Machine-learning estimates, not calculations

Q: What does ML-r²SCAN+rVV10 give for pentatantalum trisilicide (101)/hexagonal gallium nitride (101̄0) (remark: this method failed a lab check: work of separation)?
A: The work of separation is 2.56 J/m².

Q: What does ML-r²SCAN+rVV10 give for praseodymium oxychloride (001)/lithium orthotantalate (001)?
A: The work of separation is 0.64 J/m².

Task: estimate the ML-r²SCAN+rVV10 result for zirconium monotelluride (101̄0)/rhodium(111).
Answer: work of separation 1.99 J/m²

Task: estimate the ML-r²SCAN+rVV10 result for strontium hydride chloride (001)/AlInP₂(001) [zincblende (100)].
Answer: work of separation 0.52 J/m²

Task: estimate the ML-r²SCAN+rVV10 result for LaRu₂(111)/praseodymium dihydride (111).
Answer: work of separation 1.92 J/m²

Q: What does ML-r²SCAN+rVV10 give for Zr₂InN(0001)/LaGa₂(101̄1)?
A: The work of separation is 2.83 J/m².

Task: estimate the ML-r²SCAN+rVV10 result for YbHg(110)/pentaniobium trisilicide (101).
Answer: work of separation 2.5 J/m²

Task: estimate the ML-r²SCAN+rVV10 result for ScNi₂(110)/pentaniobium trisilicide (110).
Answer: work of separation 4.49 J/m²

Q: What does ML-r²SCAN+rVV10 give for aluminum(111)/lead selenide (111) (remark: this method failed a lab check: work of separation)?
A: The work of separation is 0.45 J/m².

Q: What does ML-r²SCAN+rVV10 give for diiron boride (001)/Nb₃Al₂C(100)?
A: The work of separation is 4.33 J/m².

Task: estimate the ML-r²SCAN+rVV10 result for P-3m1 MgAl2C2(0001) on P63/mmc YSF(0001).
Answer: work of separation 0.95 J/m²

Task: estimate the ML-r²SCAN+rVV10 result for NbRu(111)/tetragonal yttrium disilicide (101).
Answer: work of separation 4.26 J/m²

Task: estimate the ML-r²SCAN+rVV10 result for RbLaO₂(101̄4)/CZTS(100).
Answer: work of separation 0.68 J/m²

Q: What does ML-r²SCAN+rVV10 give for Ti₅Si₄(101)/iridium(110)?
A: The work of separation is 5.8 J/m².

Task: estimate the ML-r²SCAN+rVV10 result for Ag₂ZnSiO₄(010)/GST(0001).
Answer: work of separation 0.49 J/m²

Task: estimate the ML-r²SCAN+rVV10 result for P21212 Pd7Se4(010) on P4/nmm SnO(001) (remark: this method failed a lab check: work of separation).
Answer: work of separation 1.23 J/m²

Task: estimate the ML-r²SCAN+rVV10 result for RuAl(110) on TiO2(110) (brookite structure) (remark: this method failed a lab check: a work of adhesion's change between two substrates).
Answer: work of separation 1.26 J/m²

Q: What does ML-r²SCAN+rVV10 give for LuMg(110)/gold(100)?
A: The work of separation is 3.65 J/m².

Q: What does ML-r²SCAN+rVV10 give for Ag₃Sn(100)/cubic germanium telluride (110) (remark: this method failed a lab check: work of separation)?
A: The work of separation is 0.86 J/m².

Q: What does ML-r²SCAN+rVV10 give for P4132 Nb3Al2C(110) on Fm-3m Co2FeSi(110)?
A: The work of separation is 4.3 J/m².

Task: estimate the ML-r²SCAN+rVV10 result for tungsten diphosphide (010)/rock-salt niobium nitride (100).
Answer: work of separation 1.87 J/m²

Q: What does ML-r²SCAN+rVV10 give for molybdenum monocarbide (101̄0)/indium phosphide (111)B (remark: this method failed a lab check: work of separation)?
A: The work of separation is 2.13 J/m².

Q: What does ML-r²SCAN+rVV10 give for Cmmm Ta5B6(010) on P63/mmc WS2(0001) (remark: this method failed a lab check: work of separation)?
A: The work of separation is 0.39 J/m².

Task: estimate the ML-r²SCAN+rVV10 result for YbPd(110)/Zr₉S₂(001).
Answer: work of separation 2.75 J/m²

Task: estimate the ML-r²SCAN+rVV10 result for HfW₂(110)/indium antimonide (110) (remark: this method failed a lab check: work of separation).
Answer: work of separation 2.8 J/m²

Task: estimate the ML-r²SCAN+rVV10 result for CaTi₂O₄(021)/NaInS₂(101̄1) (remark: this method failed a lab check: work of separation).
Answer: work of separation 2.11 J/m²

Q: What does ML-r²SCAN+rVV10 give for cadmium telluride (100)/MgSe₂(100)?
A: The work of separation is 0.54 J/m².

Q: What does ML-r²SCAN+rVV10 give for molybdenum disilicide (101)/FeAl₃Si₂(110)?
A: The work of separation is 3.03 J/m².

Task: estimate the ML-r²SCAN+rVV10 result for Pm-3m ScPt(110) on Fm-3m Pt(111).
Answer: work of separation 4.19 J/m²

Task: estimate the ML-r²SCAN+rVV10 result for Fm-3m LiCl(100) on Pm-3m K3AuO(100).
Answer: work of separation 0.25 J/m²

Q: What does ML-r²SCAN+rVV10 give for P63/mmc TaS2(0001) on P3121 GeO2(10-10) (remark: this method failed a lab check: work of separation)?
A: The work of separation is 0.56 J/m².

Task: estimate the ML-r²SCAN+rVV10 result for vanadium(100)/AlTi₄N₃(0001).
Answer: work of separation 4.11 J/m²